ML estimates for known or invented materials

ML-r2SCAN+rVV10 run on amorphous Hf0.46Zr0.37Ga0.1Y0.07O1.92 (remark: a learned potential made the glass) finished: ΔE_f = -3.58 eV atom⁻¹